Estimates, from a fitted model

ML-estimated enthalpy of formation ΔH_f [Cd6Cu6SnO3F20] = -1.96 eV/atom
ML-estimated enthalpy of formation ΔH_f [AgH$_{2}$BrSe] = -0.34 eV/atom
ML-estimated enthalpy of formation ΔH_f [FePt2] = -0.17 eV/atom
ML-estimated enthalpy of formation ΔH_f [Zn$_{2}$Ho$_{2}$O$_{5}$] = -2.89 eV/atom
ML-estimated enthalpy of formation ΔH_f [YRhAl$_{3}$] = -0.83 eV/atom
ML-estimated enthalpy of formation ΔH_f [KRb3Zn3HgI12] = -1.10 eV/atom
ML-estimated enthalpy of formation ΔH_f [BaLi] = -0.05 eV/atom